Estimates for ideal, clean interfaces

formula & method & W_sep [J/m^2] \\
\hline
fcc Co(111) on a LuIr2(111) substrate & estimated r2SCAN+rVV10 & 3.81 \\